Surrogate-model predictions

Crystal & Space group & Case & Functional & Remark & Result \\
\hline
alpha-Al2O3 & R-3c & Be on Al's site next to interstitial N & surrogate hybrid DFT (HSE06) & shallow levels aren't counted & (0/-) charge transition level below the CBM 4.48 eV \\
HfO2 & Pca21 & Nb on Hf's site next to Sr on Hf's site & surrogate hybrid DFT (HSE06) & - & association energy for Nb$_{Hf}^{+}$ + Sr$_{Hf}^{2-}$ ⇌ (Nb$_{Hf}$–Sr$_{Hf}$)$^{-}$ (positive = bound) 0.6 eV \\
SiC & P63mc & As migration by the interstitial mechanism, 4H, charge 0 & estimated DFT (r2SCAN) & - & migration barrier 1.67 eV \\
beta-Ga$_{2}$O$_{3}$ & - & Mo–Nb defect pair (Mo$_{Ga}$–Nb$_{Ga}$) & ML-estimated hybrid DFT (HSE06) & - & association energy for Mo$_{Ga}^{+}$ + Nb$_{Ga}^{+}$ ⇌ (Mo$_{Ga}$–Nb$_{Ga}$)$^{2+}$ (positive = bound) -0.17 eV \\
bixbyite In$_{2}$O$_{3}$ & Ia$\bar{3}$ & S–Sc defect pair (S$_{O}$–Sc$_{In}$) & ML-estimated hybrid DFT (HSE06) & shallow levels aren't counted & (4+/2+) charge transition level above the VBM 0.9 eV \\
tetragonal ZrO$_{2}$ & - & vacancy-mediated Se diffusion on the O sublattice, doubly positive & estimated DFT (r2SCAN) & - & migration barrier 2.58 eV \\